Learned estimates of DFT results for possibly hypothetical materials:

Calculations on amorphous Al2O3 covered by Al3Ag with ML-r²SCAN (remark: a learned potential made the glass; this method failed a lab check) yield an effective work function (EWF) of 3.61 eV.

With ML-r²SCAN, we obtain for largely disordered AlPd on amorphous Al2O3 (remark: a learned potential made the glass; this method failed a lab check) an effective work function (EWF) of 4.13 eV.

Calculations on amorphous ZrO2 covered by Ca3V, with 7 O/nm² at the interface with ML-r²SCAN (remark: a learned potential made the glass; this method failed a lab check) yield an effective work function (EWF) of 3.52 eV.

Calculations on amorphous Al2O3 covered by TaTi, with 7 O/nm² at the interface with ML-r²SCAN (remark: a learned potential made the glass; this method failed a lab check) yield an effective work function (EWF) of 3.80 eV.

Calculations on amorphous SiO2 covered by largely disordered PtAl with ML-r²SCAN (remark: a learned potential made the glass; this method failed a lab check) yield an effective work function (EWF) of 4.15 eV.

With ML-r²SCAN, we obtain for PtW on amorphous HfSiO4 with 2 O/nm² between them (remark: a learned potential made the glass; this method failed a lab check) an effective work function (EWF) of 4.91 eV.

With ML-r²SCAN, we obtain for crystalline MoTaC2 on amorphous Al2O3 (remark: a learned potential made the glass; this method failed a lab check) an effective work function (EWF) of 4.04 eV.

Calculations on TiN on amorphous HfO2 with ML-r²SCAN (remark: a learned potential made the glass; this method failed a lab check) yield an effective work function (EWF) of 3.62 eV.

Calculations on amorphous Al2O3 covered by crystalline Hf3NbN4, with 4.5 O/nm² at the interface with ML-r²SCAN (remark: a learned potential made the glass; this method failed a lab check) yield an effective work function (EWF) of 4.46 eV.

Calculations on amorphous Al2O3 covered by crystalline Ta3Ni, with 2 O/nm² at the interface with ML-r²SCAN (remark: a learned potential made the glass; this method failed a lab check) yield an effective work function (EWF) of 4.02 eV.

Calculations on amorphous HfSiO4 covered by Rh3Pt with ML-r²SCAN (remark: a learned potential made the glass; this method failed a lab check) yield an effective work function (EWF) of 5.11 eV.

Calculations on amorphous HfO2 covered by CoOs, with 2 O/nm² at the interface with ML-r²SCAN (remark: a learned potential made the glass; this method failed a lab check) yield an effective work function (EWF) of 4.69 eV.